Approximate values: calculated results with some random noise added.

Within approximate r²SCAN+rVV10 with HSE06 band edges, the conduction band lineup (Mg2Ge measured from RuSi) for Fm-3m Mg2Ge(110) on P213 RuSi(110) comes to about -0.5 eV.
At the approximate r²SCAN+rVV10 with HSE06 band edges level, the valence band lineup (Mo0.75W0.25Se2 measured from WTe2) for WTe2 on Mo0.75W0.25Se2 (remark: this method failed a lab check: barrier for holes) is -1.55 eV.
Modelling the interface of Zn0.625Mg0.375S0.4375Te0.5625 with Mg0.75Cd0.25Se, coherently strained to (001)-oriented InP with approximate HSE06 with spin–orbit coupling, one finds that the valence band lineup (Zn0.625Mg0.375S0.4375Te0.5625 measured from Cd0.25Mg0.75Se) is 0.8 eV.
What does approximate r²SCAN give for the segregation energy from bulk AlAs of substitutional Sb on the As site at the AlAs/GaAs(001) interface (0.78×10¹⁴ atoms/cm²)? -0.3 eV.
